Approximate values: calculated results with some random noise added.

For interstitial nitrogen (N_{i}) diffusion in SiO2 (silica) (No. 154, α-quartz, q=-1) (remark: The lowest form's or the saddle's largest moves, in the smaller cell and then in HSE06, add up to over 0.8 Å, so HSE06's value is less sure), approximate r2SCAN meta-GGA gives the migration barrier in all three dimensions as about 1.83 eV.
With approximate r2SCAN meta-GGA, the E(impurity at interface) − E(impurity in bulk Ge) for F as an interstitial at the interface of Ge on Si(001) (0.84×10¹⁴ per cm²) is -0.03 eV.
The value we adopt for the approximate HSE06 hybrid DFT metastable trap depth Ec − Et (+3/+2) of Al on Hf's site next to Sr on Hf's site in HfO2 (Pca21) (remark: the host may rearrange around Al_Hf–Sr_Hf(+3)) is 5.5 eV.
We consider a vertical CF/HfS2 heterostructure of monolayers (remark: this method failed a lab check: barrier for holes), for which the approximate r2SCAN+rVV10 with HSE06 band edges barrier height for holes going from HfS2 to CF is about 1.87 eV.
The approximate r2SCAN meta-GGA prediction for the E(impurity at interface) − E(impurity in bulk Ge) of substitutional N on Ge or Si sites at the Si0.5Ge0.5/Ge(001) interface (sheet concentration of 1.55×10¹⁴ atoms/cm²) (remark: another sort of site lies lower; the alloy is an ordered stand-in) is -0.46 eV.
Estimated p-type Schottky barrier height for Pt3Ge(101)/TiO2(101) [P4_2/mnm] (remark: this method failed a lab check: a barrier's change between two metals on one substrate) (approximate r2SCAN+rVV10 with HSE06 band edges): 2.5 eV.
We report the approximate HSE06 hybrid DFT pairing energy (B_{C}[−1] + C_{i}[−1] → (B_{C}–C_{i})[−2], energy released on pairing) for the B_{C}-C_{i} associate in diamond (carbon) as about -0.35 eV.
Question: For Pbam PbZrO3(001) on Pnnm FeSe2(101), what is the work of separation in approximate r2SCAN+rVV10? Answer: about 0.82 J m-2.
In approximate r2SCAN+rVV10 with HSE06 band edges, the barrier height for electrons going from ZrNCl to GaS associated with GaS on ZrNCl is about 1.3 eV.
When PdTe2 on top of ZnO(10-10) (remark: this method failed its lab check) is treated with approximate r2SCAN with HSE06 band edges, the n-type Schottky barrier height is 0.5 eV.
The three-dimensional diffusion barrier (upper limit) obtained with approximate r2SCAN meta-GGA for interstitial antimony (Sb_{i}) diffusion in BeO (beryllium oxide) (No. 186, wurtzite, q=-1) is 0.68 eV.
Method: approximate HSE06 hybrid DFT; property: pairing energy (neutral pair from neutral constituents, energy released on pairing); structure: the Ga_{As}-Zn_{Ga} associate in zinc-blende gallium arsenide; value: 1.0 eV.
Modelling the As_{Ge}-V_{Ge} associate in rutile germanium dioxide (No. 136) (remark: the host may rearrange around As_Ge–v_Ge(0); As_Ge–v_Ge can rearrange into a lower defect; v_Ge(0) can rearrange into a lower defect; the host may rearrange around v_Ge(0); v_Ge can rearrange into a lower defect) with approximate HSE06 hybrid DFT, one finds that the pairing energy (neutral pair from neutral constituents, energy released on pairing) is 3.5 eV.
The entry for Te in place of Ge or Si at the interface of Si0.5Ge0.5 on Ge(001) (1.55×10¹⁴ per cm²) (remark: the alloy is an ordered stand-in) records the approximate r2SCAN meta-GGA total energy with the impurity replacing Ge in the first atomic layer of Si0.5Ge0.5 minus that with it at the main interface site as -0.1 eV.
Note that the approximate HSE06 hybrid DFT highest solute-jump saddle-point energy Esp for diffusion of the In_{Ca}-V_{Ca} complex in CaF2 (calcium fluoride) (No. 225, fluorite-type, q=-1) is about 2.65 eV.
We consider F on O's site next to Si on Hf's site in HfZrO4 (Pc, an ordered alloy), for which the approximate HSE06 hybrid DFT pairing energy (neutral pair from neutral constituents, energy released on pairing) is about 0.7 eV.
